Machine-learned estimates follow: all values approximate what the named method would give, and none is a calculation or measurement. Some random noise has been added.

ML-r2SCAN+rVV10 relaxed work of adhesion for the Ag(001)/Sr-terminated orthorhombic perovskite-structured SrHfO3(010) stack with 3.0e14 C atoms per square centimetre between the layers (remark: this method failed a lab check: a work of adhesion's change between two substrates): 0.2 J m-2.
Property: work of separation (relaxed separated slabs minus the joined interface, per unit area, with the impurity on its preferred side); system: the interface between Cu(001) and TaN(110) (rock salt type) containing 8.6e14 Cl atoms per square centimetre (remark: not checked against measurements); ML-r2SCAN value: 0.68 J m-2.
In this work, the work of separation after relaxation for sinoite-structured Si2N2O(110) coated with TiN(001), with an amount of C equivalent to 0.43 ML at the boundary (remark: not checked against measurements) at the ML-r2SCAN level is 0.7 J m-2.
In the ML-r2SCAN description of Rh(111)/monoclinic tungsten trioxide-structured WO3(010) with a sheet density of 1.8e14 H atoms per cm² between film and substrate (remark: not checked against measurements), the interfacial work of separation (both surfaces relaxed, impurity retained by the one that binds it more strongly) is about 0.5 J m-2.
This section concerns an overlayer of Pd(001) on B-terminated CuAl2-structured Mo2B(001) with F at a coverage of 0.22 ML at the buried interface (remark: not checked against measurements), whose interfacial work of separation in ML-r2SCAN is 2.3 J m-2.
Using ML-r2SCAN+rVV10, we find that the film-substrate work of separation (including relaxation, with the impurity remaining on the surface where it is more stable) for an interface holding B at a coverage of 0.43 ML between In(101) and Ta-terminated TaN(0001) (tungsten carbide type) (remark: this method has passed no lab check, and failed one on pairs that react) is 2.75 J m-2.
The short answer is that the ML-r2SCAN+rVV10 work of separation (relaxed, with the impurity staying on whichever surface gives the lower energy) for a layer of Ir(001) on a substrate of zabuyelite-structured Li2CO3(001) with 8.7 atoms/nm² of B sandwiched between them (remark: this method failed a lab check: a work of adhesion's change between two substrates) is 0.82 J m-2.
Using ML-r2SCAN+rVV10, we find that the relaxed work of separation (impurity left on the energetically preferred surface) for an interface holding 1.4e15 atoms/cm² of F between NiAl(110) and N-terminated ε-Fe2N-structured Ta2N(-12-11) (remark: this method has passed no lab check, and failed one on pairs that react) is 0.9 J m-2.
The interfacial work of separation (both surfaces relaxed, impurity retained by the one that binds it more strongly) that ML-r2SCAN+rVV10 assigns to Ni(001) on Mg-terminated cubic perovskite-structured KMgF3(001) with 7.6 Cl atoms per square nanometre trapped beneath the film (remark: this method failed a lab check: a work of adhesion's change between two substrates) is about 0.5 J m-2.
Here the relaxed work of separation for Pd(001) deposited over P at 0.19 monolayer coverage on ZrO2(110) (polar orthorhombic hafnia type) (remark: this method failed a lab check: a work of adhesion's change between two substrates) is given by ML-r2SCAN+rVV10 as about 1.4 J m-2.
The predicted relaxed work of adhesion for the Pd(111)/olivine-structured BeAl2O4(100) interface after the addition of 0.82 ML of H (remark: this method failed a lab check: a work of adhesion's change between two substrates), using ML-r2SCAN+rVV10, is 1.7 J m-2.
This section concerns rhombohedral perovskite-structured LaAlO3(10-10) coated with Mo(110), with 3.6e14 B atoms per square centimetre at the boundary (remark: not checked against measurements), whose relaxed work of separation (impurity left on the energetically preferred surface) in ML-r2SCAN is about 0.89 J m-2.
When Zn(0001) on rhombohedral trifluoride-structured AlF3(11-20) with an amount of Cl equivalent to 0.29 ML trapped beneath the film (remark: this method failed a lab check: a work of adhesion's change between two substrates) is treated with ML-r2SCAN+rVV10, the work of adhesion (energy per area to part the interface into relaxed surfaces, leaving the impurity where the energy is lower) is 0.3 J m-2.
Density functional theory with ML-r2SCAN+rVV10 puts the relaxed separation energy per unit area for TiAl(101) bonded to TaN-terminated ε-Fe2N-structured Ta2N(11-21) with 3.9e14 F atoms per square centimetre in between (remark: this method has passed no lab check, and failed one on pairs that react) at 1.9 J m-2.
ML-r2SCAN | W(110) in contact with anti-CdI2-structured Nb2C(0001) across an interface containing N at a coverage of 0.50 ML (remark: not checked against measurements) | work of separation | about 4.0 J m-2
